# Values estimated by a neural network for materials that may not exist (not first-principles results)

1. rhodium (Rh), Sb in dilute solid solution: ML-DFT (r2SCAN) solution energy E_sol (elemental solute reference) -0.5 eV
2. Ta(110) on VSi-ended V3Si(001) (A15 structure): ML-r2SCAN+rVV10 (remark: this method failed a lab check) interfacial cleavage energy 4.8 J/m2